Estimated by a model fitted to DFT

When the Hf-Br pair (HfAl–BrO) in α-alumina (#167) is calculated with surrogate HSE06 (remark: shallow levels aren't counted), the ε(0/1-) − Ev is 7.32 eV. When the Ni-Ta pair (Ni_i–Ta_Hf) in monoclinic hafnium oxide is calculated with surrogate HSE06 (remark: shallow levels aren't counted), the ε(1-/2-) − Ev is 5.49 eV. When a vanadium interstitial paired with S at a substitutional site in diamond cubic silicon is calculated with surrogate HSE06 (remark: shallow levels aren't counted), the ε(1+/0) − Ev is 0.92 eV. When P on Al's site next to Ti on Al's site in wurtzite AlN (P63mc) is calculated with surrogate HSE06 (remark: shallow levels aren't counted), the ε(1-/2-) − Ev is 4.93 eV. When the Mn-C pair (Mn_i–C_Si) in 3C-silicon carbide (#216) is calculated with ML-predicted HSE06 (remark: shallow levels aren't counted), the ε(3+/2+) − Ev is 0.29 eV.